Estimates, from a fitted model

# ML-estimated energy gap [electron volts]; ML-estimated average atomic volume [Å³/atom]; ML-estimated thermal conductivity [W/(m K)]; ML-estimated highest phonon frequency [meV]
Hg4ZnAl2Te8 1.1 31.2 0.66 40.7
Ga0.98Si0.02Se 2.1 24.3 12.0 42.2
Bi2Te2O 0.34 27.7 0.83 44.2
Ba4Sb0.6As0.4PO 1.0 32.8 0.68 41.2
EuH4C6O2N3 2.8 11.97 2.66 371
Y2ZnSe4 1.8 26.5 2.14 30.3
Zn2SmB5O11 5.8 9.43 4.05 158
AgBi(AsS3)2 1.4 22.5 0.69 48.5
Ca0.04Hg0.96SO4 4.1 12.74 1.91 142
CaSiAg2O4 2.8 13.24 1.59 110
GaCu2LaSr2Te7 0.75 29.8 0.61 25.0
SnEr2Na2S6 2.5 23.8 1.18 44.5
KZn2BBr1.8I0.2O3 5.8 22.5 1.81 153
KNaS4Y2 (space group Cmcm) 3.9 24.0 3.41 35.8
ZnRb2Si3Se8 3.0 28.4 0.75 62.5
TiSnRh 0.36 18.69 4.44 30.2